Please note that all values here are machine-learned estimates of the indicated method's results, not actual calculations or measurements. Some random noise has been added.

For the minimum segregation energy (interface minus semiconductor interior, at the most favourable site) for the Ni3Ge (Cu3Au type)/Si(111) heterointerface hosting one Se atom in place of a host Si atom (remark: an idealized interface), the ML-r2SCAN value is about -1.4 eV.
This section concerns the complex formed when a single vanadium interstitial joins a vacancy decorated with one Se on adjacent substitutional sites in Ge (Fd-3m), whose attachment energy (one extra neutral interstitial joining a neutral cluster, positive if bound) in ML-HSE06 is 3.1 eV.
Note that the ML-HSE06 vacancy-dopant cluster binding energy (amount by which the neutral cluster lies below all its isolated neutral parts) for the dopant-decorated vacancy S2Zn2V in germanium is about 6.0 eV.
In the case of Ce(001) in contact with TaSi2(10-11) (C40 structure) across an interface containing 9.9 B atoms per square nanometre (remark: this method has passed no lab check, and failed one on pairs that react), the relaxed separation energy per unit area from ML-r2SCAN+rVV10 is 3.1 J/m².
